Surrogate-model predictions

Task: estimate the ML-predicted HSE06 hybrid DFT result for Cd on Hf's site next to interstitial F in HfZrO4 (Pc) (an ordered alloy).
Answer: binding energy of the complex (> 0 is attractive) for (Cd$_{Hf}$–F$_{i}$)$^{3-}$ formed from Cd$_{Hf}^{2-}$ + F$_{i}^{-}$ 0.1 eV